Predictions of a model fitted to DFT for materials that may not exist

With ML-r2SCAN+rVV10, we obtain for antimony(0001) on a magnesium aluminate (001) substrate (remark: this method failed a lab check) a work of separation (WoS) of 0.31 J/m².
With ML-r2SCAN+rVV10, we obtain for sodium(110) on a tantalum pentoxide (110) substrate (remark: this method failed a lab check) a work of separation (WoS) of 1.17 J/m².
Calculations on W(110) on ReB2(11−20) (rhenium diboride structure) with ML-r2SCAN+rVV10 (remark: this method failed a lab check) yield a work of separation (WoS) of 5.91 J/m².
Calculations on Co(0001) on Zr-ended CaZrO3(010) (orthorhombic perovskite structure) with ML-r2SCAN+rVV10 (remark: this method failed a lab check) yield a work of separation (WoS) of 1.54 J/m².
Calculations on cobalt(0001) on a lanthanum gallate (010) substrate with ML-r2SCAN+rVV10 (remark: this method failed a lab check) yield a work of separation (WoS) of 2.29 J/m².
Calculations on platinum(001) on a W-terminated ditungsten boride (001) substrate with ML-r2SCAN+rVV10 (remark: this method failed a lab check) yield a work of separation (WoS) of 6.17 J/m².
With ML-r2SCAN+rVV10, we obtain for potassium(110) on a C49-structured titanium disilicide (010) substrate (remark: this method failed a lab check) a work of separation (WoS) of 0.94 J/m².
With ML-r2SCAN+rVV10, we obtain for tantalum(110) on a hafnium nitride (110) substrate (remark: this method failed a lab check) a work of separation (WoS) of 4.21 J/m².
With ML-r2SCAN+rVV10, we obtain for zinc(0001) on a potassium chloride (110) substrate (remark: this method failed a lab check) a work of separation (WoS) of 0.34 J/m².
With ML-r2SCAN+rVV10, we obtain for scandium trialuminide (111) on an O-terminated PdCoO₂(0001) substrate (remark: this method failed a lab check) a work of separation (WoS) of 4.22 J/m².
Calculations on CuAu(101) on a lanthanum oxychloride (001) substrate with ML-r2SCAN+rVV10 (remark: this method failed a lab check) yield a work of separation (WoS) of 0.42 J/m².
Calculations on CuAu(101) on SrO(110) (rock salt structure) with ML-r2SCAN+rVV10 (remark: this method failed a lab check) yield a work of separation (WoS) of 1.27 J/m².
With ML-r2SCAN+rVV10, we obtain for tantalum(110) on a scandium disilicate (111) substrate (remark: this method failed a lab check) a work of separation (WoS) of 1.88 J/m².
Calculations on iridium(001) on a tantalum hemicarbide (01−11) substrate with ML-r2SCAN+rVV10 (remark: this method failed a lab check) yield a work of separation (WoS) of 5.43 J/m².
With ML-r2SCAN+rVV10, we obtain for iridium(111) on a nickel germanide (210) substrate (remark: this method failed a lab check) a work of separation (WoS) of 3.25 J/m².
With ML-r2SCAN+rVV10, we obtain for iridium(001) on a diplatinum silicide (101) substrate (remark: this method failed a lab check) a work of separation (WoS) of 3.70 J/m².
With ML-r2SCAN+rVV10, we obtain for cadmium(0001) on a niobium carbide (001) substrate (remark: this method failed a lab check) a work of separation (WoS) of 1.09 J/m².
Calculations on silver(111) on a sodium fluoride (110) substrate with ML-r2SCAN+rVV10 (remark: this method failed a lab check) yield a work of separation (WoS) of 0.48 J/m².
With ML-r2SCAN+rVV10, we obtain for indium(101) on a rutile-structured germanium dioxide (110) substrate (remark: this method failed a lab check) a work of separation (WoS) of 1.02 J/m².
With ML-r2SCAN+rVV10, we obtain for sodium(110) on an iridium monosilicide (010) substrate (remark: this method failed a lab check) a work of separation (WoS) of 1.81 J/m².
With ML-r2SCAN+rVV10, we obtain for niobium(110) on a lithium gallate (100) substrate (remark: this method failed a lab check) a work of separation (WoS) of 2.69 J/m².
With ML-r2SCAN+rVV10, we obtain for gold(111) on an O-terminated PdCoO₂(0001) substrate (remark: this method failed a lab check) a work of separation (WoS) of 1.93 J/m².
Calculations on gallium(010) on a calcium fluoride (111) substrate with ML-r2SCAN+rVV10 (remark: this method failed a lab check) yield a work of separation (WoS) of 0.26 J/m².
Calculations on tantalum(110) on a rock salt-structured tantalum nitride (110) substrate with ML-r2SCAN+rVV10 (remark: this method failed a lab check) yield a work of separation (WoS) of 4.59 J/m².
With ML-r2SCAN+rVV10, we obtain for indium(101) on a bismuth oxide (−101) substrate (remark: this method failed a lab check) a work of separation (WoS) of 0.52 J/m².
Calculations on silver(111) on a niobium carbide (001) substrate with ML-r2SCAN+rVV10 (remark: this method failed a lab check) yield a work of separation (WoS) of 1.62 J/m².
Calculations on gallium(010) on an iridium monosilicide (010) substrate with ML-r2SCAN+rVV10 (remark: this method failed a lab check) yield a work of separation (WoS) of 2.72 J/m².
With ML-r2SCAN+rVV10, we obtain for palladium(111) on a sodium fluoride (001) substrate (remark: this method failed a lab check) a work of separation (WoS) of 0.49 J/m².
Calculations on Nb(110) on GeO2(0001) (quartz structure) with ML-r2SCAN+rVV10 (remark: this method failed a lab check) yield a work of separation (WoS) of 3.14 J/m².
Calculations on Os(0001) on Ni2Si(210) (Co2Si structure) with ML-r2SCAN+rVV10 (remark: this method failed a lab check) yield a work of separation (WoS) of 4.68 J/m².
Calculations on zirconium(0001) on an indium tantalate (010) substrate with ML-r2SCAN+rVV10 (remark: this method failed a lab check) yield a work of separation (WoS) of 3.35 J/m².
Calculations on antimony(0001) on a Zr-terminated zirconium tin carbide (0001) substrate with ML-r2SCAN+rVV10 (remark: this method failed a lab check) yield a work of separation (WoS) of 2.11 J/m².